Estimates, from a fitted model

Table. ML-estimated enthalpy of formation [eV/atom].
BaMg(GeO₃)₂ | -2.57
Ga₂Pd | -0.51
FeRuO₃ | -1.39
TlAgS₂ | -0.19
PAl6 | -0.14
Sb₃Se₄ | -0.25
TlRu3 | 0.37
CeGeO₄ | -2.84
SnBiOF₃ | -2.11
V₃Zn | -0.07
YCd₂Br₇ | -1.49
Li3WO3N | -1.96
P₂N | -0.04
Sc₀.₇Nb₀.₃N | -1.92
Cu3GeTe3PdSe3 | -0.23
Gd₂Te₃O₉ | -2.18
Rb₂NaInBr₆ | -1.65
CsSe (C2/m) | -1.14
Mg₂ZnAs₂ (I4/mmm) | -0.59
Cu3Pb | 0.06
K3MoN3 | -0.48
NSi | -1.19
PIO | -0.86
Zr₂N | -1.41
CBr₃ (P6₃/m) | -0.01
Nd₂Pd₂.₂₂Mg₀.₇₈ | -0.77
FeBr | -0.57
NaFeS2O8 | -1.73
Co₆.₄₉Mo₆.₅₁ | -0.03
SbBRu | -0.14
La₅In₃ | -0.52
Y₂CdC₂ | -0.44